1. non-crystalline 50CaO·38SiO₂·12ZrO₂: ML-r²SCAN+rVV10 (remark: a learned potential made the glass) formation energy -3.29 eV/atom